Estimated by a model fitted to DFT

P-31m Ta2N(10-10) on Fm-3m ZrN(100) by surrogate r²SCAN+rVV10 -> ideal work of separation 2.86 J/m^2
Pm-3m NbRh3(111) on R-3c RhF3(01-12) by surrogate r²SCAN+rVV10 (remark: this method failed a lab check: work of separation) -> ideal work of separation 2.13 J/m^2
tetragonal PdHg (111)/cubic AlSb (110) junction by surrogate r²SCAN+rVV10 (remark: this method failed a lab check: work of separation) -> ideal work of separation 1.66 J/m^2
hexagonal LiPd (10-10)/hexagonal Ru (10-10) junction by surrogate r²SCAN+rVV10 -> ideal work of separation 4.24 J/m^2
cubic TaIr3 (111)/cubic Laves phase YRh2 (111) junction by surrogate r²SCAN+rVV10 -> ideal work of separation 4.22 J/m^2
Pnma Co2Si(001) on R3m CsGeI3(11-20) by surrogate r²SCAN+rVV10 (remark: this method failed a lab check: work of separation) -> ideal work of separation 0.94 J/m^2
hexagonal Dy (0001)/cubic TaIr3 (111) junction by surrogate r²SCAN+rVV10 -> ideal work of separation 4.25 J/m^2
hexagonal Mg (0001)/face-centered cubic Pb (100) junction by surrogate r²SCAN+rVV10 -> ideal work of separation 1 J/m^2
α-V3S (101)/cubic LaB6 (111) junction by surrogate r²SCAN+rVV10 -> ideal work of separation 2.55 J/m^2
cubic YH2 (111)/bcc Cs (110) junction by surrogate r²SCAN+rVV10 -> ideal work of separation 0.36 J/m^2
orthorhombic ZnGeN2 (010)/cubic Cu3TaS4 (110) junction by surrogate r²SCAN+rVV10 -> ideal work of separation 0.92 J/m^2
β-Mn-type Mo3Al2C (110)/B2 ThTe (110) junction by surrogate r²SCAN+rVV10 -> ideal work of separation 2.5 J/m^2